Q: What does ML-r2SCAN meta-GGA give for MgPdZn (Cmcm, #63)?
A: The shear modulus is 37.8 GPa.

Q: What does ML-r2SCAN+rVV10 give for LaTl4Sb4TeClO15 (C2, #5)?
A: The estimated energy band gap is 1.97 eV.

Task: estimate the ML-r2SCAN meta-GGA result for the CdTe(001)–NiSb2 interface.
Answer: interface energy per unit area 0.76 J m⁻²

Q: What does ML-r2SCAN+rVV10 with HSE06 band edges give for a RbYS2(10-11)/AlInN2(100) [wurtzite (11-20)] stack?
A: The VBO (RbYS2 − AlInN2) is -0.26 eV.

Q: What does ML-r2SCAN meta-GGA give for SrLa2ZrO6 (R-3, #148)?
A: The static dielectric constant ε0 is 30.5.

Task: estimate the ML-r2SCAN meta-GGA result for BaCu2GeO4 (P3_121, #152).
Answer: r2SCAN electronic dielectric constant 4.50

Q: What does ML-r2SCAN meta-GGA give for an isolated Ge solute atom in tin (I4_1/amd, #141)?
A: The enthalpy of dissolution of the solute from its elemental form is 0.47 eV.

Q: What does ML-r2SCAN meta-GGA give for SrPt2PdSb (P2_1/m, #11)?
A: The B0 is 111 GPa.

Task: estimate the ML-r2SCAN+rVV10 result for Mg4Bi4TeS11 (R-3m) (at 300 K).
Answer: kL (no isotope scattering) 1.62 W/m·K

Task: estimate the ML-r2SCAN+rVV10 result for the (001) face of In8CAs7HS31 (P1, #1).
Answer: IP 6.12 eV

Q: What does ML-r2SCAN+rVV10 give for the (103) face of CuIn2Ga (P4/mmm, #123)?
A: The work function Φ is 4.19 eV.

Q: What does ML-RPBE give for the (10-11) surface of Mg2Ir3Ga2 (R-3m)?
A: The E_ads(H) from RPBE is -0.56 eV.